| compound | theory | remark | modulus of elasticity [GPa] |
|---|---|---|---|
| amorphous SnO₂-ZnO-ZrO₂ (28 mol% ZnO and 5 mol% ZrO₂, balance SnO₂) | ML-r2SCAN+rVV10 | a learned potential made the glass | 122 |
| amorphous S₅₂Te₂₄Ge₁₉Si₅ | ML-r2SCAN+rVV10 | a learned potential made the glass | 15.3 |
| amorphous Fe93P6Co1 | ML-r2SCAN | a learned potential made the glass; the modulus is about 15% above a fully relaxed glass's | 146 |
| amorphous Se₄₁Ge₃₂Te₂₇ | ML-r2SCAN+rVV10 | a learned potential made the glass | 18.4 |